Estimates, from a fitted model

Each compound, then its ML-estimated atomic volume [Å³/atom]
SrSi₂N₂O₂: 12.65
Cu10Hf7: 15.75
Ba₃Cd₂Bi₄: 35.8
Sn₃Dy₄Se₁₂: 24.9
HfZnN₂ (P6₃/mmc, hexagonal): 12.06
Sr₂H₁₀MnP₂Cl₂O₁₁: 11.23
Fe2SeO4: 12.54
Al₂H₁₁P₃O₁₃: 9.84
LiDySrTe₃: 30.5
Ba2AgAl7: 23.4
Ta₂Sr₃MgO₉: 12.82
AlKGe₂C₆O₅: 16.58
B₆As₂Ru₂₁: 12.25
RbNaEuTaO5: 15.27
Mn₀.₉Zn₀.₁F₂: 12.90
PtInNd: 22.5
NdLu0.89Sc0.11O3: 14.11
NdInP2: 23.2
PdGaNd: 20.7
MgTm2ZnO5: 11.89
Cu₂AlTm: 16.30
Eu₂Cl₄Zn: 26.7
SnTbAgSe₄: 26.1
SnBeLi₂: 15.45
MoTl₂Sr: 25.6
Zr₅P₆: 17.68
Ti₄Cd₀.₂Cr₀.₈Bi₂: 19.49
Si₂As₂P₅: 19.10
SrCaPd2Al2: 22.0
Al7P3C3: 14.47
V2H14C6S2P4O7: 11.65
ErNbSnBi2O9: 13.42